Estimates for ideal, clean interfaces

CuZn (110)/CrB-type TaB (111) / ML-r2SCAN+rVV10 (remark: this method has passed no lab check, and failed one on pairs that react) / work of separation 3.3 J/m²